ML-DFT (r2SCAN) predicts that the (01-12) surface of CoSi3B4C3 in P3m1 has a surface energy per unit area of 2.2 J m-2.
ML-DFT (r2SCAN) gives Pr4Ga14PdAu in Amm2, orthorhombic a bulk modulus K of 78 GPa.
ML-r2SCAN+rVV10 gives the Al(111)–rock salt-type NbN(110) interface (remark: this method failed a lab check) a work of separation W_sep of 2.9 J m-2.
ML-r2SCAN+rVV10 with HSE06 band edges gives rhombohedral As(0001) deposited on corundum-type Mg4Nb2O9(0001) (remark: this method failed a lab check) a φ_Bn of 3.3 eV.
ML-hybrid DFT (HSE06) gives amorphous Ge–Se–S (58 at.% Ge, 26 at.% Se and 16 at.% S) (remark: a learned potential made the glass) an estimated E_g (without band tails) of 1.7 eV.
ML-r2SCAN+rVV10 gives BaGaAlS4 in P4/nbm a CBM effective mass of 0.4 mₑ.
ML-DFT (r2SCAN) predicts that Tm2Co3Ni5Ge7 in Pnma, orthorhombic has a resistivity ρ at 300 K of 55 μΩ cm.
ML-DFT (r2SCAN) predicts that the (211) surface of BCd in Pm-3m has an electron work function of 4.2 eV.